| formula | symmetry | case | method | remark | defect formation energy E^f for a mid-gap Fermi level [eV] |
|---|---|---|---|---|---|
| triclinic C10H14N2O4S | No. 2 | S monovacancy (V_S), under the most favorable growth conditions for the defect | ML-r2SCAN with HSE06 band edges | further charges may be stable | 3.59 |
| monoclinic Cu2Al2SeS3 | No. 5 | Sb substituting for Cu (Sb_Cu), under the most favorable growth conditions for the defect | ML-r2SCAN with HSE06 band edges | further charges may be stable | 2.72 |
| rhombohedral ZnSnF6 | No. 148 | Ni substituting for Sn (Ni_Sn), under the most favorable growth conditions for the defect | ML-r2SCAN with HSE06 band edges | further charges may be stable | 0.84 |
| orthorhombic Pb5Te2Ti3O15 | No. 25 | O monovacancy (V_O), under the most favorable growth conditions for the defect | ML-r2SCAN with HSE06 band edges | further charges may be stable | 0.99 |